Machine-learning estimates, not calculations

With ML-predicted r2SCAN, we obtain for mobile interstitial Sc in charge state +1 in Si3N4 (β-phase) a migration energy of 0.45 eV. With ML-r2SCAN, we obtain for migration of interstitial antimony in Cu2O (space group Pn-3m) (cuprite, charge +3) a rate-limiting migration barrier of 0.8 eV. With ML-r2SCAN, we obtain for interstitial Sb [+1] in HfSiO4 (zircon-type) a hopping barrier for long-range diffusion of 0.51 eV. Calculations on Ni interstitial in the +2 charge state in ZrO2 (space group P42/nmc) (tetragonal) with ML-estimated HSE06 yield a rate-limiting migration barrier of 2.28 eV.